Approximate values from a learned model:

Formula & Space group & System & Functional & Remark & Result \\
\hline
interface of β-(AlxGa1−x)2O3 (x = 0.625) with β-(AlxGa1−x)2O3 (x = 0.25), coherently strained to (001)-oriented β-In0.25Ga1.75O3 & - & - & an ML model of a dielectric-dependent hybrid + SOC & this method failed a lab check & band offset CBM(β-Al0.5Ga1.5O3) − CBM(β-Al1.25Ga0.75O3) -0.70 eV \\
Ba2ZnO3 & C2/c & O vacancy & ML-hybrid DFT (HSE06) & further charges may be stable & (1+/0) level relative to the valence band maximum 2.40 eV \\
Ti10Al3Ag3 & P-62m & (10-12) surface & ML-DFT (r2SCAN) & - & electron work function 4.01 eV \\
tetragonal tungsten disilicide (110) grown on tetragonal copper gallium sulfide (110) & - & - & ML-r2SCAN+rVV10 & this method failed a lab check & work of separation 1.44 J m⁻² \\